Surrogate-model predictions for possibly hypothetical materials (not first-principles results).

| crystal | symmetry | functional | mean electron effective mass [electron masses] |
|---|---|---|---|
| SrCa2Br2F4 | P-1 | ML-r2SCAN | 0.49 |
| lithium barium cerium bromide (LiBaCeBr6) | Cmc21 | ML-r2SCAN+rVV10 | 48 |